# Predictions of a model fitted to DFT for materials that may not exist (not simulated directly)

When Ba2ZrS4 (001)/iron diphosphide (101) is calculated with ML-r2SCAN+rVV10 with HSE06 band edges, the valence offset (film less substrate) is -1.1 eV. When potassium magnesium fluoride (110)/silicon disulfide (010) is calculated with ML-r2SCAN+rVV10 with HSE06 band edges, the valence offset (film less substrate) is -3.6 eV. When P4/nmm LaCuOSe(102) on P4/nmm LaSF(101), fit 2 is calculated with ML-r2SCAN+rVV10 with HSE06 band edges, the valence offset (film less substrate) is 1.5 eV. We ran ML-r2SCAN+rVV10 with HSE06 band edges on lithium fluoride (100)/RbSmSe2 (10-14) (remark: 4f levels left out) and found that its valence offset (film less substrate) is -5.1 eV. When La2TiO5 (001)/Ba3W2O9 (01-12) is calculated with ML-r2SCAN+rVV10 with HSE06 band edges, the valence offset (film less substrate) is 0.5 eV. When praseodymium scandate (100)/calcium pyroniobate (110) is calculated with ML-r2SCAN+rVV10 with HSE06 band edges (remark: 4f levels left out), the valence offset (film less substrate) is -1.0 eV. When Pnma CaTiO3(100) on Fddd Sc2S3(001) is calculated with ML-r2SCAN+rVV10 with HSE06 band edges, the valence offset (film less substrate) is -2.0 eV. We ran ML-r2SCAN+rVV10 with HSE06 band edges on calcium sulfate (001)/potassium auride oxide (110) and found that its valence offset (film less substrate) is -5.0 eV. We ran ML-r2SCAN+rVV10 with HSE06 band edges on bismuth triiodide (01-12)/strontium disulfide (112), coincidence cell 3 and found that its valence offset (film less substrate) is -1.2 eV. When Te2SO7 (010)/barium peroxide (001) is calculated with ML-r2SCAN+rVV10 with HSE06 band edges, the valence offset (film less substrate) is -3.4 eV. We ran ML-r2SCAN+rVV10 with HSE06 band edges on copper(I) sulfide (102)/cuprous chromite (1-102) and found that its valence offset (film less substrate) is 0.6 eV. We ran ML-r2SCAN+rVV10 with HSE06 band edges on Immm Na2PtO2(011) on P63/mmc MoSe2(0001) and found that its valence offset (film less substrate) is 0.4 eV. When PtGeSe (010)/yttrium indium oxide (10-10) is calculated with ML-r2SCAN+rVV10 with HSE06 band edges, the valence offset (film less substrate) is 1.4 eV. We ran ML-r2SCAN+rVV10 with HSE06 band edges on Pm-3m SrZrO3(100) on I41/amd ThGeO4(100) and found that its valence offset (film less substrate) is 0.9 eV. We ran ML-r2SCAN+rVV10 with HSE06 band edges on zirconium triselenide (001)/Sr3BiN (110) and found that its valence offset (film less substrate) is -0.8 eV. When titanium dioxide (100) (P42/mnm)/barium orthovanadate (0001) is calculated with ML-r2SCAN+rVV10 with HSE06 band edges, the valence offset (film less substrate) is -2.1 eV. When zinc germanium phosphide (110)/cubic praseodymium aluminate (110) is calculated with ML-r2SCAN+rVV10 with HSE06 band edges (remark: 4f levels left out), the valence offset (film less substrate) is 3.4 eV. When zinc selenide (110)/potassium tantalate (110) is calculated with ML-r2SCAN+rVV10 with HSE06 band edges, the valence offset (film less substrate) is 2.7 eV. We ran ML-r2SCAN+rVV10 with HSE06 band edges on Na2PtO2 (001)/AgIn5Se8 (001) and found that its valence offset (film less substrate) is 1.0 eV. When ruthenium diantimonide (101)/hexagonal boron nitride (0001) is calculated with ML-r2SCAN+rVV10 with HSE06 band edges, the valence offset (film less substrate) is 2.3 eV. When P21/c GeS2(001) on I-42d AgGaSe2(103) is calculated with ML-r2SCAN+rVV10 with HSE06 band edges, the valence offset (film less substrate) is -1.4 eV. When gold(I) bromide (001)/ZrGeTe4 (010) is calculated with ML-r2SCAN+rVV10 with HSE06 band edges, the valence offset (film less substrate) is -1.0 eV. We ran ML-r2SCAN+rVV10 with HSE06 band edges on barium hexafluorotitanate (01-12)/trigonal lanthanum oxide (0001), coincidence cell 2 and found that its valence offset (film less substrate) is -3.8 eV. We ran ML-r2SCAN+rVV10 with HSE06 band edges on aluminum phosphide (110)/bismuth niobate (010) and found that its valence offset (film less substrate) is 1.5 eV.